None of the values below was calculated or measured; each is a machine-learned estimate of what the named method would yield. Some random noise has been added.

The estimated HSE06 value of the binding energy (positive if they attract) (between neutral defects) for the V_{Si}–Auᵢ pair in zinc-blende Si₀.₅Ge₀.₅ (F-43m, ordered alloy) is 3.8 eV.
The work of separation for TiB(210) covered first with an amount of O equivalent to 2/3 ML and then with NiAl(110) (remark: not checked against measurements), according to estimated r2SCAN, is 0.77 J/m2.
For the Sr-P pair (Sr_Ge–P_Ge) in diamond-cubic germanium, the E_bind for neutral defects (energy cost of separating the pair) expected from estimated HSE06 is about 1.73 eV.
The predicted defect-pair binding energy for a single C atom replacing Se with Pt occupying one W site as its nearest neighbour in ML WSe$_2$ (remark: all defects neutral), using estimated HSE06, is 0.9 eV.
For the Cr_i defect located at the Ge(111)/Rh$_2$Ge boundary (remark: an idealized interface), estimated r2SCAN gives the best-site segregation energy (interface minus semiconductor interior) as -2.4 eV.
Modelling the AuSn/Si(001) interface with Hf at an interstitial site (remark: an idealized interface) with estimated r2SCAN, one finds that the energy of segregation (dopant at the optimal interface site minus dopant in the semiconductor) is about -2.44 eV.
The trap binding energy (last interstitial only, all species neutral, positive if trapped) obtained with estimated HSE06 for a cluster of one C substituted next to a vacancy in diamond cubic silicon (Fd-3m) with an extra Ru atom between lattice sites attached is about 4.9 eV.
